triclinic GeOSb (space group P1, No. 1) by ML-r²SCAN+rVV10 → daylight through a 10 nm film 38.8 %
trigonal LiZnInF6 (space group P312, No. 149) by ML-DFT-r2SCAN → density 4.81 g/cm³
hexagonal Er20Ti3AlPt16 (space group P6/mmm, No. 191) by ML-DFT-r2SCAN → Poisson ratio 0.343
hexagonal Zn2InFeO5 (space group P63/mmc, No. 194), T = 300 K by ML-DFT-r2SCAN → lattice thermal conductivity in 100 nm grains 11.2 W/(m K)